Estimates for ideal, clean interfaces

| crystal | theory | remark | work of separation (WoS) [J m⁻²] |
|---|---|---|---|
| monoclinic Ta₂Te₃ (201̄) on an olivine-type BeAl₂O₄ (100) substrate | ML-r2SCAN+rVV10 | this method failed a lab check: work of separation | 0.5 |